# Output of a DFT surrogate for possibly hypothetical materials

Calculations on amorphous La64Ta21Al12Hf3 oxide with ML-r2SCAN meta-GGA (remark: a learned potential made the glass) yield a DC dielectric constant of 22.4.

With ML-r2SCAN meta-GGA, we obtain for amorphous Si56La22Mo22 oxide (remark: a learned potential made the glass) a DC dielectric constant of 9.3.